Estimated by a model fitted to DFT

- Ru(0001) covered by V3Si(111): ML-r2SCAN+rVV10 work of separation 5.1 J/m²